Machine-learning estimates, not calculations

TaN(10-10) (P-6m2)/MgMoN2(10-12); ML-r²SCAN+rVV10 (remark: this method failed a lab check: work of separation); work of separation 1.74 J/m²
I4/mmm Th2N2Te(101) on P-3m1 Sm2O2S(0001); ML-r²SCAN+rVV10; work of separation 1.08 J/m²
film of CuPd(110) on RuO2(101) (rutile structure); ML-r²SCAN+rVV10 (remark: this method has passed no lab check, and failed one on pairs that react); work of separation 1.9 J/m²
LuMg(100)/Pd4Se(110); ML-r²SCAN+rVV10; work of separation 5.19 J/m²